Machine-learning estimates, not calculations

P63/mmc AuSn(10-10) on top of Fm-3m YSb(100) was studied in surrogate r2SCAN+rVV10, where its W_sep equals 0.9 J m-2.
Within surrogate r2SCAN+rVV10, P4/mmm TiAl(001) on top of P4/nmm LaCuOSe(102) (remark: this method failed a lab check: work of separation) is found to have a W_sep of 2.44 J m-2.